These calculated values have been blurred a little, so none is exact

monoclinic hafnium dioxide in P2<sub>1</sub>/c, No. 14, missing O atom neighboring Ca at the Hf position by approximate hybrid DFT (HSE06) (remark: at or just beyond a band edge in HSE06) → (2-/3-) level's depth below the conduction band minimum -0.33 eV
α-aluminium oxide in R-3c, No. 167, native O interstitial neighboring Cl at the O position by approximate hybrid DFT (HSE06) (remark: at or just beyond a band edge in HSE06) → (-/3-) level's depth below the conduction band minimum -0.46 eV